Calculated results with some random noise added

- alpha-Al2O3 in R-3c, N on O's site next to N on O's site: approximate DFT-HSE06 pairing energy (N_O¹⁻ + N_O⁰ → (N_O–N_O)¹⁻, energy cost of separating the pair) 0.41 eV
- gallium nitride (GaN), hydrogen–iron complex (H_i–Fe_Ga): approximate DFT-HSE06 pairing energy (Fe_Ga¹⁻ + H_i¹⁺ → (Fe_Ga–H_i)⁰, energy cost of separating the pair) 1.86 eV
- IGZO (InGaZnO4) in P2/m, gallium–aluminum complex (Ga_Zn–Al_Zn), chemically ordered alloy: approximate DFT-HSE06 pairing energy (neutral defects, energy cost of separating the pair) -0.56 eV
- 4H-SiC in P63mc, F on C's site next to vanadium (V, which isn't a vacancy) on Si's site: approximate DFT-HSE06 pairing energy (E_F at the CBM, energy cost of separating the pair) 1.92 eV